Estimates from a network trained on simulations for real and hypothetical materials (not calculations)

When amorphous aluminum silicon zirconium oxynitride (Si/(Al+Si+Zr) = 0.38, Zr/(Al+Si+Zr) = 0.1, N/(N+O) = 0.35) is calculated with ML-r2SCAN+rVV10 (remark: a learned potential made the glass), the energy of formation from the elements is -2.4 eV per atom.

When a-Ag0.32In0.1Se0.58 is calculated with ML-r2SCAN+rVV10 (remark: a learned potential made the glass), the energy of formation from the elements is -0.2 eV per atom.

We ran ML-r2SCAN+rVV10 on amorphous aluminum silicon hafnium oxynitride (Si/(Al+Si+Hf) = 0.22, Hf/(Al+Si+Hf) = 0.21, N/(N+O) = 0.3) (remark: a learned potential made the glass) and found that its energy of formation from the elements is -2.6 eV per atom.

When a-Sb0.36Te0.09S0.55 is calculated with ML-r2SCAN+rVV10 (remark: a learned potential made the glass), the energy of formation from the elements is -0.2 eV per atom.

When amorphous Hf49Cr29Ca22 oxynitride with 50% N is calculated with ML-r2SCAN+rVV10 (remark: a learned potential made the glass), the energy of formation from the elements is -2.3 eV per atom.

We ran ML-r2SCAN+rVV10 on a-In0.08Ge0.23Sb0.11Se0.58 (remark: a learned potential made the glass) and found that its energy of formation from the elements is -0.2 eV per atom.

When amorphous Al50Mo50 oxide is calculated with ML-r2SCAN+rVV10 (remark: a learned potential made the glass), the energy of formation from the elements is -2.7 eV per atom.

When a-Hf0.57Nb0.2Al0.13Ti0.1O2.04 is calculated with ML-r2SCAN+rVV10 (remark: a learned potential made the glass), the energy of formation from the elements is -3.4 eV per atom.